ML-r2SCAN+rVV10 predicts that Y6FeBi2Au3 (P4/nmm) has a plasma frequency of 2.87 eV. ML-DFT-r2SCAN predicts that CoSc3 (#63) has a plasma frequency of 1.79 eV. ML-DFT-r2SCAN predicts that LaY2Te (Pnma) has a plasma frequency of 1.54 eV. ML-DFT-r2SCAN gives Ni4Co2ZrHf2 (#8) a plasma frequency of 2.63 eV. ML-DFT-r2SCAN gives Au6NiMn5Sc2 (#215) a plasma frequency of 3.48 eV. ML-DFT-r2SCAN predicts that SrMg2CuSn2Pd (P1) has a plasma frequency of 4.22 eV. ML-DFT-r2SCAN gives NiRhGe (Pnma) a plasma frequency of 3.13 eV. ML-DFT-r2SCAN gives CuPtNb6 (#200) a plasma frequency of 3.26 eV. ML-DFT-r2SCAN predicts that Os2Ag3Ni8Mn (#166) has a plasma frequency of 3.33 eV. ML-DFT-r2SCAN gives GaNb3Hf7N4 (#51) a plasma frequency of 3.15 eV. ML-DFT-r2SCAN predicts that Ru3CrV2 (#65) has a plasma frequency of 3.95 eV. ML-DFT-r2SCAN gives Y3ScNi8Ge4N4 (C2/m) a plasma frequency of 2.61 eV.